Estimates, from a fitted model

# ML-estimated E_g [eV]; ML-estimated volume per atom [Å³]
Ba<sub>2</sub>B<sub>2</sub>Se<sub>3</sub>O<sub>2</sub> is 3.32, 24.3
As<sub>1.96</sub>Ta<sub>0.04</sub>O<sub>3</sub> is 3.41, 16.09
Mo0.88W0.12S2 is 1.95, 17.68
ErIO is 4.46, 23.4
Cd8FGa5O15 is 2.97, 12.75
NiBi<sub>4</sub>S<sub>7</sub> is 0.70, 23.4
Tl3.88Cs0.12Sb2I3 is 1.34, 37.6
TlSbS3 is 1.66, 25.7
Mg<sub>0.2</sub>Ni<sub>0.8</sub>O is 3.91, 9.16
Sr<sub>3</sub>GeO<sub>5</sub> (space group Pnma) is 4.72, 15.30
Tm<sub>0.1</sub>Bi<sub>0.9</sub>Br<sub>3</sub> is 2.59, 34.4
S<sub>15</sub>Sb<sub>2</sub>Y<sub>8</sub> is 2.04, 23.0
Ag<sub>6</sub>PO<sub>5</sub>Br<sub>0.2</sub>Cl<sub>0.8</sub> is 2.21, 15.46
Sc7FeO12 is 3.35, 11.44
Ni<sub>0.25</sub>Co<sub>0.75</sub>P<sub>2</sub> is 0.22, 13.34
Zn2SeSO7 is 5.22, 12.61
Rb<sub>4</sub>HfSe<sub>4</sub> is 2.84, 37.5
K3Ni2Si4O13 is 3.35, 13.41
Al0.1Cd0.9Sb0.05Te0.95 is 1.48, 33.0
Cd<sub>2</sub>SnGe<sub>0.97</sub>Si<sub>0.03</sub>As<sub>4</sub> is 0.43, 26.2
RbAlS<sub>2</sub> is 4.57, 27.2
KTeO4 (space group P21/c) is 2.82, 15.89
Ca<sub>3</sub>Ti<sub>1.75</sub>Sn<sub>0.25</sub>Si<sub>3</sub>O<sub>12</sub> is 2.59, 11.50
GeBiTe<sub>3</sub> is 0.15, 32.2